ML-r²SCAN+SOC predicts that Li6LaAs3 in P2/c has an energy separation of the spin-split valence bands of 0.00 meV.

ML-r²SCAN+SOC predicts that Cd12H8N2O7S in Cc has an energy separation of the spin-split valence bands of 1.92 meV.

ML-r²SCAN+SOC gives CaMg2AsN in P4/mmm an energy separation of the spin-split valence bands of 0.00 meV.

ML-r²SCAN+SOC gives Zr2N2S in Immm an energy separation of the spin-split valence bands of 0.00 meV.

ML-r²SCAN+SOC gives RaSi2B2O8 in P-1 an energy separation of the spin-split valence bands of 0.00 meV.

ML-r²SCAN+SOC gives FrLiSnS2 in P-1 an energy separation of the spin-split valence bands of 0.00 meV.

ML-r²SCAN+SOC predicts that ZnSnTeO6 in P321 has an energy separation of the spin-split valence bands of 1.49 meV.

ML-r²SCAN+SOC predicts that Sb2Te2P2S9 in Pc has an energy separation of the spin-split valence bands of 5.34 meV.

ML-r²SCAN+SOC gives RbAuGa2Cl8 in P-3 an energy separation of the spin-split valence bands of 0.00 meV.

ML-r²SCAN+SOC gives Rb4Mg3F10 in I4/mmm an energy separation of the spin-split valence bands of 0.00 meV.

ML-r²SCAN+SOC gives SrCa2Pd4F14 in C2/m an energy separation of the spin-split valence bands of 0.00 meV.

ML-r²SCAN+SOC gives PbPd2F6 in C2/m an energy separation of the spin-split valence bands of 0.00 meV.

ML-r²SCAN+SOC gives LuZrO3F in P21 an energy separation of the spin-split valence bands of 0.98 meV.

ML-r²SCAN+SOC gives Ba2GeSbP in P21/m an energy separation of the spin-split valence bands of 0.00 meV.

ML-r²SCAN+SOC predicts that YInS3 in P21/m has an energy separation of the spin-split valence bands of 0.00 meV.

ML-r²SCAN+SOC gives Tl2DyCl5 in Pnma an energy separation of the spin-split valence bands of 0.00 meV.

ML-r²SCAN+SOC gives Cs2PtSeS in Imm2 an energy separation of the spin-split valence bands of 1.45 meV.

ML-r²SCAN+SOC gives AgNbO3 in Pbcm an energy separation of the spin-split valence bands of 0.00 meV.

ML-r²SCAN+SOC predicts that BaSnI4 in C2/m has an energy separation of the spin-split valence bands of 0.00 meV.

ML-r²SCAN+SOC gives SrSiOSe2 in P2_12_12_1 an energy separation of the spin-split valence bands of 0.25 meV.

ML-r²SCAN+SOC gives Ra2La2O5 in Pnma an energy separation of the spin-split valence bands of 0.00 meV.

ML-r²SCAN+SOC gives Sr2PdSe3 in Immm an energy separation of the spin-split valence bands of 0.00 meV.

ML-r²SCAN+SOC gives NS2 in P-6m2 an energy separation of the spin-split valence bands of 0.00 meV.

ML-r²SCAN+SOC predicts that RbNb2PTe10 in Pc has an energy separation of the spin-split valence bands of 27.61 meV.